ScIn₃Cu₃ [R3̄] by ML-DFT (r2SCAN) -> optical dielectric constant (imaginary part, 633 nm) 31
LaTi₁₁Se₂₀ [I4₁/a] by ML-r²SCAN+U shifted to the HSE06 gap -> direct absorption edge (α = 10 μm⁻¹) 1.2 eV
CuPd(110) deposited on NaF(001) by ML-r²SCAN+rVV10 (remark: this method failed a lab check) -> effective work of adhesion min(W_sep, 2γ_metal) 0.46 J/m^2
CaCd₃Sb₃ [P6₃/m] by ML-r²SCAN+rVV10 -> spin-orbit-corrected cohesive energy E_coh 2.4 eV per atom